Estimated by a model fitted to DFT

Calculations on In(101)/Zr₃Al₃C₅(0001) with surrogate r²SCAN+rVV10 yield a work of separation (WoS) of 1.78 J/m^2.

Calculations on R3c BiFeO3(11-20) on P-4m2 Si3Ge(112) [diamond structure (110)] with surrogate r²SCAN+rVV10 yield a work of separation (WoS) of 2.58 J/m^2.

Calculations on BaNb₄O₆(100)/Ni₃Sn₄(001) with surrogate r²SCAN+rVV10 yield a work of separation (WoS) of 2.11 J/m^2.

Calculations on HgIn(11-20)/MgCl₂(0001) with surrogate r²SCAN+rVV10 (remark: this method failed a lab check: work of separation) yield a work of separation (WoS) of 0.2 J/m^2.

With surrogate r²SCAN+rVV10, we obtain for ZrSe₃(001)/CuGaS₂(103) a work of separation (WoS) of 0.31 J/m^2.

Calculations on orthorhombic BiVO₄(010)/cubic LaAlO₃(110) with surrogate r²SCAN+rVV10 yield a work of separation (WoS) of 1.59 J/m^2.

With surrogate r²SCAN+rVV10, we obtain for cubic ZnS(111)A/ZrS₂(0001) a work of separation (WoS) of 0.17 J/m^2.

With surrogate r²SCAN+rVV10, we obtain for InN(10-10)/Na₂PtO₂(011) a work of separation (WoS) of 0.9 J/m^2.

Calculations on AlB₂(0001)/CaNb₂O₆(010) with surrogate r²SCAN+rVV10 (remark: this method failed a lab check: work of separation) yield a work of separation (WoS) of 1.35 J/m^2.

Calculations on Ti₃AlN(110)/KDyS₂(10-14) with surrogate r²SCAN+rVV10 (remark: this method failed a lab check: work of separation) yield a work of separation (WoS) of 1.79 J/m^2.

With surrogate r²SCAN+rVV10, we obtain for Cmcm TiSi2(021) on Fm-3m LiI(111) (remark: this method failed a lab check: work of separation) a work of separation (WoS) of 0.42 J/m^2.

Calculations on TiC(100)/W₅Si₃(100) with surrogate r²SCAN+rVV10 yield a work of separation (WoS) of 2.17 J/m^2.

With surrogate r²SCAN+rVV10, we obtain for Cu₂SnTe₃(121)/FePt(101) a work of separation (WoS) of 1.95 J/m^2.

With surrogate r²SCAN+rVV10, we obtain for ScNi₂(111)/VTc(110) a work of separation (WoS) of 4.7 J/m^2.

With surrogate r²SCAN+rVV10, we obtain for the interface between Sc(0001) and Sc-terminated ScB₂(11−21) (remark: this method has passed no lab check, and failed one on pairs that react) an interfacial cleavage energy of 2.41 J/m^2.

Calculations on the interface between Mo(110) and Al-terminated Nb₂AlC(0001) with surrogate r²SCAN+rVV10 (remark: this method has passed no lab check, and failed one on pairs that react) yield an interfacial cleavage energy of 4.36 J/m^2.

With surrogate r²SCAN+rVV10, we obtain for NbTe₄(100)/RbIO₃(11-20) (remark: this method failed a lab check: work of separation) a work of separation (WoS) of 0.29 J/m^2.

Calculations on NbTe₄(111)/Re(0001) with surrogate r²SCAN+rVV10 yield a work of separation (WoS) of 2.34 J/m^2.

With surrogate r²SCAN+rVV10, we obtain for P63mc ZnO(10-10) on Fm-3m Na2S(111) a work of separation (WoS) of 0.8 J/m^2.

With surrogate r²SCAN+rVV10, we obtain for BaPdS₂(010)/InGaN₂(010) [wurtzite (10-10)] a work of separation (WoS) of 1.6 J/m^2.

Calculations on YCu₅(10-10)/Sr₂Ge(010) with surrogate r²SCAN+rVV10 (remark: this method failed a lab check: work of separation) yield a work of separation (WoS) of 1.84 J/m^2.

With surrogate r²SCAN+rVV10, we obtain for P63/mcm Zr5Ge3(10-10) on Fm-3m YP(100) a work of separation (WoS) of 2.24 J/m^2.

Calculations on WC(10-10)/AlB2-type YSi₂(11-20) with surrogate r²SCAN+rVV10 yield a work of separation (WoS) of 2.65 J/m^2.

With surrogate r²SCAN+rVV10, we obtain for Cu(111)/Li(110) a work of separation (WoS) of 2.07 J/m^2.